Machine-learning estimates for possibly hypothetical materials.

Within ML-r2SCAN+rVV10 with HSE06 band edges, a tetragonal MoSi₂(001) contact to tetragonal BaTiO₃(100), lattice match 2 (remark: this method failed a lab check) is found to have an Ec − EF at the interface of 0.2 eV.
Within ML-r2SCAN+rVV10, Fr₆NaSr₄Sn₃Br₂Cl₁₉ [P1̄] is found to have a hole effective mass mp* of 2.3 m0.
AlCr on amorphous SiO2 was studied in ML-r²SCAN (remark: a learned potential made the glass), where its unrelaxed W_sep equals 0.7 J/m².
Within ML-r²SCAN, a (011̄1)-oriented CsErS₂ surface [R3̄m] (remark: 4f levels left out) is found to have an E_vac − E_VBM of 4.3 eV.
a-Ga₀.₄₁Te₀.₃₉Si₀.₁₂Se₀.₀₈ was studied in ML-r2SCAN+D3 (remark: a learned potential made the glass), where its formation energy equals -0.3 eV atom⁻¹.
Ti_Al in aluminum orthoniobate [C2/m] was studied in an ML model of the study of a defect (r2SCAN, against HSE06's band edges) (remark: further charges may be stable), where its defect formation energy at mid-gap under the most favorable growth conditions equals -1.0 eV.
Within ML-r²SCAN, a (301)-oriented In₂GeS₄ surface [Pnma] (from the bulk band edges) is found to have an E_vac − E_VBM of 5.8 eV.
Within ML-DFT-LDA, a (101̄1)-oriented TiNb₂N₃ surface [P6₃/mcm] is found to have a WF of 4.0 eV.
Within ML-r²SCAN, the (100) surface of Cd2ZnSe3 [Imm2] is found to have an E_vac − E_VBM of 6.0 eV.
Sc₃TiMnSi₇ [P3̄] was studied in ML-r²SCAN, where its B0 equals 111 GPa.
Within an ML model of a dielectric-dependent hybrid with spin–orbit coupling, the interface of SrZr₀.₇₅Sn₀.₂₅O₃ with PbSnO₃, strained to KNbO₃ (001) (remark: this method failed a lab check) is found to have a VBO (SrZr₀.₇₅Sn₀.₂₅O₃ − PbSnO₃) of -1.0 eV.
Within ML-r²SCAN, Mg₅Ge [P6₃/mmc] is found to have an estimated energy gap of 0.0 eV.